Ti$_{2}$GaN MAX phase, $\mathrm{v_{N}}^{×}$ defect, N-rich limit by ML-r2SCANh → formation energy 5.05 eV
CaMn2Ga2 [I4/mmm], neutral Ga vacancy, Ga-rich by ML-r²SCAN → formation energy 2.00 eV
CaCo$_{3}$Ni$_{9}$Ru$_{6}$ [P2$_{1}$/c, No. 14], $\mathrm{v_{Co}}^{×}$ defect, Co-rich limit by ML-r²SCAN → formation energy 1.57 eV
Sc2O2S [P63/mmc], neutral S vacancy, S-rich by ML-r²SCAN → formation energy 4.55 eV
cobalt tantalate (CoTa$_{2}$O$_{6}$) [P321, No. 150], $\mathrm{v_{O}}^{×}$ defect, O-rich limit by ML-r²SCAN → formation energy 6.04 eV
La$_{3}$Ag$_{4}$Al$_{4}$ [Immm, No. 71], $\mathrm{v_{La}}^{×}$ defect, La-rich limit by ML-r²SCAN → formation energy 3.32 eV
Pb$_{6}$Bi$_{2}$Se$_{2}$S$_{7}$ [R-3m, No. 166], $\mathrm{v_{S}}^{×}$ defect, S-rich limit by ML-r²SCAN → formation energy 2.05 eV
La$_{3}$C$_{4}$Zn$_{4}$ [Immm, No. 71], $\mathrm{v_{La}}^{×}$ defect, La-rich limit by ML-r²SCAN → formation energy 3.37 eV
CeZnSn2 [P4/nmm], neutral Sn vacancy, Sn-rich by ML-r²SCAN → formation energy 1.31 eV
Ni$_{3}$RhSi$_{4}$ [P2$_{1}$/m, No. 11], $\mathrm{v_{Ni}}^{×}$ defect, Ni-rich limit by ML-r²SCAN → formation energy 1.91 eV
C10H16I2N2O2 [P21/c], neutral O vacancy, O-rich by ML-r²SCAN → formation energy 2.86 eV
Pt$_{3}$SnTe$_{2}$ [P6$_{3}$/mmc, No. 194], $\mathrm{v_{Pt}}^{×}$ defect, Pt-rich limit by ML-r2SCAN+rVV10 → formation energy 0.83 eV
Dy$_{11}$Lu$_{5}$O$_{24}$ [C2, No. 5], $\mathrm{v_{O}}^{×}$ defect, O-rich limit by ML-r²SCAN → formation energy 6.83 eV
Li$_{2}$HfMoO$_{6}$ [Pc, No. 7], $\mathrm{v_{O}}^{×}$ defect, O-rich limit by ML-r²SCAN → formation energy 4.03 eV
ThPa$_{2}$O$_{6}$ [P-3m1, No. 164], $\mathrm{v_{Th}}^{×}$ defect, Th-rich limit by ML-r²SCAN → formation energy 3.83 eV
BaPt2O5 [C2/c], neutral O vacancy, O-rich by ML-r²SCAN → formation energy 2.00 eV
BaAcRh [Pnma, No. 62], $\mathrm{v_{Ba}}^{×}$ defect, Ba-rich limit by ML-r²SCAN → formation energy 1.46 eV
Lu$_{2}$Ti$_{4}$O$_{11}$ [C2/c, No. 15], $\mathrm{v_{O}}^{×}$ defect, O-rich limit by ML-r²SCAN → formation energy 5.67 eV
Li$_{3}$Ni$_{2}$Zn$_{4}$ [P-3m1, No. 164], $\mathrm{v_{Zn}}^{×}$ defect, Zn-rich limit by ML-r²SCAN → formation energy 1.14 eV
Th$_{8}$In$_{2}$Os$_{6}$Ru [P6$_{3}$/mmc, No. 194], $\mathrm{v_{Th}}^{×}$ defect, Th-rich limit by ML-r²SCAN → formation energy 3.30 eV
Fe$_{3}$AlN [R-3m, No. 166], $\mathrm{v_{Al}}^{×}$ defect, Al-rich limit by ML-r²SCAN → formation energy 2.37 eV
Ni$_{5}$GeO$_{4}$(LaO$_{3}$)$_{2}$ [Pnma, No. 62], $\mathrm{v_{O}}^{×}$ defect, O-rich limit by ML-r2SCAN+U → formation energy 4.00 eV
Ca3AsSb [Pnma], neutral Ca vacancy, Ca-rich by ML-r²SCAN → formation energy 3.35 eV
CaAl$_{2}$O(BO$_{3}$)$_{2}$ [R-3c, No. 167], $\mathrm{v_{O}}^{×}$ defect, O-rich limit by ML-r²SCAN → formation energy 6.01 eV